Properties predicted by machine learning for real and hypothetical materials

According to ML-r²SCAN+rVV10, Ga14Se86 glass (remark: a learned potential made the glass) has a tensile modulus of 16.0 GPa.

According to ML-r²SCAN+rVV10, amorphous Zr37In13Te50 (remark: a learned potential made the glass) has a tensile modulus of 44.5 GPa.

According to ML-r²SCAN+rVV10, In10Sn9Se81 glass (remark: a learned potential made the glass) has a tensile modulus of 18.6 GPa.

At the ML-r2SCAN level, amorphous Fe34Si28Ni20Zr18 (remark: a learned potential made the glass; the modulus is about 15% above a fully relaxed glass's) shows a tensile modulus of 142 GPa.

At the ML-r²SCAN+rVV10 level, 82TiO2–12.4Al2O3–5.6TeO2 glass (mol%) (remark: a learned potential made the glass) shows a tensile modulus of 124 GPa.

According to ML-r²SCAN+rVV10, amorphous Hf74Ba17Mo9 oxynitride with 50% N (remark: a learned potential made the glass) has a tensile modulus of 117 GPa.

According to ML-r²SCAN+rVV10, amorphous Sr61Nb39 oxide (remark: a learned potential made the glass) has a tensile modulus of 57 GPa.

At the ML-r²SCAN+rVV10 level, amorphous Si47Cu32Ta21 oxide (remark: a learned potential made the glass) shows a tensile modulus of 68 GPa.